- Ga0.375In0.625As/AlSb0.5As0.5 heterostructure grown on GaSb(001): ML-HSE06 + spin-orbit coupling (remark: this method failed a lab check) valence band offset (In0.625Ga0.375As relative to AlAs0.5Sb0.5) 0.12 eV
- Sr0.5Pb0.5Hf0.25Ge0.75O3/YIn0.25Al0.75O3 heterostructure grown on Sr0.5Pb0.5Hf0.25Ge0.75O3(001): an ML model of a dielectric-dependent hybrid + spin-orbit coupling (remark: this method failed a lab check) valence band offset (Sr0.5Pb0.5Hf0.25Ge0.75O3 relative to YAl0.75In0.25O3) 0.91 eV
- CuPd(110) bonded to PbF2(110) (fluorite type): ML-r²SCAN+rVV10 (remark: this method failed a lab check) work of separation (WoS) 0.71 J/m2
- Ca2Ag5Al5 (Amm2): ML-r²SCAN elastic shear modulus 41.6 GPa
- Rb2LaP2S7 (I4/m): ML-r²SCAN+rVV10 conduction-band effective mass 1.53 mₑ
- CaAl2MoPtW2 (P-1): ML-r²SCAN estimated band gap 0.00 eV
- Fm-3m Li2S(110) with a Pm-3m FeRh(100) overlayer, fit 3: ML-r²SCAN+rVV10 (remark: this method failed a lab check) work of interfacial separation 1.37 J/m2
- Y2O3 (R-3c), interstitial O (O(i)) diffusion, path: the easiest: ML-HSE06 on a learned potential's paths migration energy barrier 1.32 eV
- 90.5Ga2O3·9.5BaO glass: ML-r²SCAN with HSE06's shift (remark: a learned potential made the glass; this method failed a lab check) estimated optical band gap (Tauc) 3.41 eV
- Pm-3m NiAl(110) deposited on F-43m InAs(100): ML-r²SCAN+rVV10 with HSE06 band edges (remark: this method failed a lab check) Schottky barrier height for electrons -0.14 eV
- ZnCoAl4O8 (F-43m): ML-r²SCANh static k value 8.5
- La8Ga7CrO24 (P-1), (02-3)-oriented surface: ML-r²SCAN surface formation energy 1.31 J/m2